Estimated by a model fitted to DFT

Calculations on LaOCl (001) on a NaYS₂ (0001) substrate with surrogate r2SCAN+rVV10 yield a work of separation of 0.24 J/m².
Calculations on WSi₂ (110) on a Nb₂AlC (0001) substrate with surrogate r2SCAN+rVV10 yield a work of separation of 5.1 J/m².
With surrogate r2SCAN+rVV10, we obtain for Ni₂Si (001) on a Cr (110) substrate a work of separation of 4.24 J/m².
With surrogate r2SCAN+rVV10, we obtain for P6/mmm NdGa2(0001) on Pm-3m TmTl(100) a work of separation of 2.62 J/m².